Estimates for ideal, clean interfaces

Pnma TiSi(210) on I-42m Zr3GeO8(001) / ML-predicted r2SCAN+rVV10 (remark: this method failed a lab check: work of separation) / work of separation per unit area: 1.9 J m-2
TeO₂ (100)/Y₂SiO₅ (11-1) / ML-predicted r2SCAN+rVV10 / work of separation per unit area: 1.1 J m-2
InTaO₄ (010)/ZnAl₂S₄ (100) / ML-predicted r2SCAN+rVV10 / work of separation per unit area: 1 J m-2
PtGe (011)/NiCl₂ (0001) / ML-predicted r2SCAN+rVV10 (remark: this method failed a lab check: work of separation) / work of separation per unit area: 0.3 J m-2
Sc₅Si₃ (0001)/Pt₂Si (101) / ML-predicted r2SCAN+rVV10 / work of separation per unit area: 3.4 J m-2
P63/mmc Sr(0001) on Fm-3m DyH2(110) / ML-predicted r2SCAN+rVV10 / work of separation per unit area: 0.9 J m-2
Ta (110)/KO (110) / ML-predicted r2SCAN+rVV10 (remark: this method failed a lab check: work of separation) / work of separation per unit area: 3.7 J m-2
V₃Sb (110)/LaYO₃ (001) / ML-predicted r2SCAN+rVV10 (remark: this method failed a lab check: work of separation) / work of separation per unit area: 2.5 J m-2